# Neural-network predictions for possibly hypothetical materials (not simulated directly)

formula; space group; system; method; remark; result
non-crystalline zinc calcium oxynitride (Ca/(Zn+Ca) = 0.2, N/(N+O) = 0.17); -; -; ML-r²SCAN with HSE06's shift; "a learned potential made the glass; this method failed a lab check"; estimated Tauc gap 2.27 eV
Ba6SbP3; P21/m; -; ML-r²SCAN+rVV10; -; estimated Eg 0.80 eV
Ca7HfNiO24Ti7; C2; neutral Ca-site vacancy (V_Ca), Ca-rich; ML-DFT-r2SCAN; -; E_form 8.66 eV
BaHgO7P2; P-1; at 300 K; ML-DFT-r2SCAN; -; lattice contribution to thermal conductivity in the isotopically pure limit 1.01 W/(m·K)
CrCoSi; Pnma; Si migration by the vacancy mechanism, path: the easiest; ML-r²SCAN on a learned potential's paths; -; migration barrier 1.71 eV
Al13Co6Si5V; P222; -; ML-DFT-r2SCAN; -; Drude plasma frequency 1.66 eV
Cu5Mn5O2S5Te3; P3m1; -; ML-DFT-r2SCAN; -; estimated Eg 0.00 eV
Be (0001)/wurtzite-type ZnO (11−20) interface; -; -; ML-r²SCAN+rVV10 with HSE06 band edges; -; n-SBH -0.13 eV
As2BaSe2; I41/acd; -; ML-r²SCAN+rVV10; -; estimated Eg 1.40 eV
NSb2Sr4(001) surface; P4/nmm; -; ML-DFT-r2SCAN; -; vacuum work function 3.24 eV
C8H8FNO; C2; neutral H-site vacancy (V_H), H-rich; ML-DFT-r2SCAN; -; E_form 1.93 eV
Cr2S4Sr; P21/m; -; ML-DFT-r2SCAN; -; conduction-band effective mass 1.36 m_e
K3O; P21/m; -; ML-DFT-r2SCAN; -; estimated Eg 0.00 eV
AsBa2Cl; R-3m; -; ML-DFT-HSE06; -; estimated Eg 1.71 eV
P4/nmm WO3(001) on Fd-3m Ge(111), fit 2; -; -; ML-r²SCAN+rVV10 with HSE06 band edges; -; valence band offset (WO3 relative to Ge) -2.26 eV
B3RbRu3(111) surface; Pm-3n; -; ML-r²SCAN+rVV10; -; vacuum work function 2.95 eV
BaGa2S6Si; P1; -; ML-DFT-r2SCAN; -; shear modulus μ 20.7 GPa
Pnma NiGe(101) on R3c ZnSnO3(11-20); -; -; ML-r²SCAN+rVV10 with HSE06 band edges; this method failed a lab check; n-SBH 0.14 eV
YZn12–Ga2AsSb (001) interface; -; -; ML-r²SCAN with HSE06 band edges; this method failed a lab check; n-SBH 0.02 eV
BaFe2OS2; Pmmn; interstitial O; ML-r²SCAN with HSE06 band edges; further charges may be stable; E(0/+1) - E_VBM 0.41 eV
Br4LiMnTl; P21/m; -; ML-r²SCAN+U+rVV10; -; conduction-band effective mass 1.27 m_e
IrPt2; I4/mmm; (001) surface; ML-DFT-r2SCAN; -; surface formation energy 2.00 J/m^2
Li2O4Te; Pnma; -; ML-r²SCAN+rVV10; -; K0 59 GPa
non-crystalline W0.86Al0.14O2.79; -; -; ML-DFT-r2SCAN; a learned potential made the glass; zero-frequency dielectric constant 9.4